Estimates, from a fitted model

# ML-estimated dielectric constant; ML-estimated volume per atom [Å³ per atom]; ML-estimated E_g [eV]; ML-estimated bulk modulus [gigapascals]; ML-estimated highest optical phonon frequency [THz]
Mg$_2$O$_3$ 7.3, 9.57, 5.94, 146, 23
La(HS)$_3$ 11, 17.21, 3.54, 28.7, 70
Mg$_{0.93}$Ni$_{0.07}$V$_2$O$_6$ 11, 11.66, 2.04, 70, 30
Hf$_{0.4}$Zr$_{2.6}$N$_4$ 51, 11.22, 1.66, 220, 22
EuAsO$_3$ 13, 13.88, 2.28, 99, 21
Ca0.4Cu0.6F2 5.9, 12.60, 4.58, 67, 16
YTb4Cr3O12 17, 11.73, 3.08, 186, 21
Ba$_2$GdNbCe$_{0.0144}$La$_{0.0036}$O$_{6.04}$ 44, 15.31, 4.02, 140, 23